These calculated values have been blurred a little, so none is exact

Within approximate HSE06, an Al_Hf substitution paired with a vacancy on the O site in monoclinic HfO2 is found to have a binding energy (positive if they attract) (Al_Hf(-1) + v_O(0) → Al_Hf–v_O(-1)) of -0.24 eV. A complex of hafnium in place of one zirconium atom and an oxygen atom at an interstitial site in m-ZrO2 was studied in approximate HSE06, where its transition level above valence band (+2/0) equals 0.81 eV. Within approximate HSE06, a Ge atom occupying an Al site in α-Al2O3 (R-3c) (remark: some electrons of Ge_Al(-3) may be the host's own) is found to have a E(-1/-3) − E_VBM of 7.67 eV. Within approximate HSE06, substitutional Fe on the Ga site adjacent to P substituting for N in wurtzite GaN is found to have a charge-conserving binding energy for Fe_Ga(-1) + P_N(0) → Fe_Ga–P_N(-1) of 0.16 eV.